Crystal & Theory & Remark & Modulus of elasticity [GPa] \\
\hline
Co$_{36}$Fe$_{45}$Al$_{13}$B$_{6}$ glass & ML-r2SCAN & a learned potential made the glass; the modulus is about 15% above a fully relaxed glass's & 151 \\
amorphous Ti73Si27 oxide & ML-r²SCAN+rVV10 & a learned potential made the glass & 95 \\